Estimates from a network trained on simulations for real and hypothetical materials (not first-principles results):

Calculations on Li4GeO4 in Cmcm with ML-r²SCAN yield a bulk modulus of 88 GPa.

With ML-r²SCAN, we obtain for hexagonal Ti₄GaSnN₂ in P6̄m2 a bulk modulus of 162 GPa.

With ML-r²SCAN, we obtain for Ca3Pd6Bi5 in Pmmn a bulk modulus of 77 GPa.

With ML-r²SCAN, we obtain for rhombohedral Nd₃YO₆ in R3̄ a bulk modulus of 134 GPa.

With ML-r²SCAN, we obtain for tetragonal Zr₂Nb₃Ge₄ in I4̄m2 a bulk modulus of 159 GPa.

With ML-r²SCAN, we obtain for Mg4GaCu in Amm2 a bulk modulus of 52 GPa.

With ML-r²SCAN, we obtain for Ti12AgIn3 in P4/mmm a bulk modulus of 103 GPa.

Calculations on monoclinic Li₄Al₃Si₃O₁₂I in P2₁ with ML-r²SCAN yield a bulk modulus of 59 GPa.

With ML-r²SCAN, we obtain for SrPtSc in Pnma a bulk modulus of 56 GPa.

Calculations on YAsSe4 in P-1 with ML-r2SCAN+rVV10 yield a bulk modulus of 18 GPa.

With ML-r²SCAN, we obtain for trigonal Mn₉Co₁₁Si₃Ge₂ in P3m1 a bulk modulus of 198 GPa.

Calculations on monoclinic ScLiO₃ in C2/c with ML-r2SCAN+U yield a bulk modulus of 122 GPa.

With ML-r²SCAN, we obtain for hexagonal Hf₂V₃Gd in P6₃/mmc a bulk modulus of 90 GPa.

Calculations on CsSn in Cm with ML-r²SCAN yield a bulk modulus of 9 GPa.

With ML-r²SCAN, we obtain for Ga12CuGe4Pd in Cmm2 a bulk modulus of 71 GPa.

With ML-r²SCAN, we obtain for ZrPd4Co in F-43m a bulk modulus of 171 GPa.

With ML-r2SCAN+rVV10, we obtain for tetragonal BiAl₂Te₄ in P4/nnc a bulk modulus of 21 GPa.

With ML-r²SCAN, we obtain for monoclinic Ta₂Ti₇Co₆O₅ in C2 a bulk modulus of 204 GPa.

Calculations on Sn4SI6 in C2/m with ML-r2SCAN+rVV10 yield a bulk modulus of 18 GPa.

Calculations on tetragonal Zr₃PtPd₂ in P4/mmm with ML-r²SCAN yield a bulk modulus of 157 GPa.

Calculations on tetragonal Pd₂Au₃ in P4/mmm with ML-r²SCAN yield a bulk modulus of 167 GPa.

Calculations on trigonal Sr₅V₄O₁₅ in P3̄m1 with ML-r²SCAN yield a bulk modulus of 90 GPa.

Calculations on tetragonal ZnBeSi₂As₄ in I4̄ with ML-r²SCAN yield a bulk modulus of 80 GPa.

Calculations on cubic Y₄RhAl₁₂ in Im3̄m with ML-r²SCAN yield a bulk modulus of 92 GPa.

Calculations on hexagonal Rb₂Y₃BO₄N₂ in P6₃/mmc with ML-r²SCAN yield a bulk modulus of 98 GPa.

With ML-r²SCAN, we obtain for VCoNi6 in Amm2 a bulk modulus of 223 GPa.

Calculations on tetragonal CrGeSeN in I4̄ with ML-r²SCAN yield a bulk modulus of 47 GPa.

Calculations on hexagonal lutetium hydroxide (Lu(OH)₃) in P6₃/m with ML-r²SCAN yield a bulk modulus of 84 GPa.

With ML-r²SCAN, we obtain for tetragonal Y₃NiGaS₇ in I4₁md a bulk modulus of 68 GPa.

With ML-r²SCAN, we obtain for NbMnPtAl in P4mm a bulk modulus of 165 GPa.

With ML-r2SCAN+U, we obtain for K4AgCuSiF12 in Immm a bulk modulus of 39 GPa.

With ML-r²SCAN, we obtain for tetragonal La₅AuGa₄ in P4/mmm a bulk modulus of 58 GPa.